amorphous Fe75B11Sr14 | ML-r2SCAN (remark: a learned potential made the glass) | formation energy per atom: 0.2 eV/atom